Estimates, from a fitted model

ML-estimated highest phonon frequency [cm⁻¹]
C6Se2Br4: 1396
NiAsSe3: 298
Tl4Cr8Ru3O32: 975
K2B6PdC3: 1543
K4CdP6O18: 1229
CsCuF3: 518
CuC2N: 2391
SiAsTe: 458
Sc3FeO6: 699
CdS0.9Se0.1: 299
NdAlAsO: 540
Pnma SrNd2O4: 564
Sr2Hf0.8Ti1.2O6: 804
MnLaCrTiO6: 736
Li3Si2Sb3O13: 1037
Li4P4H2O13: 1867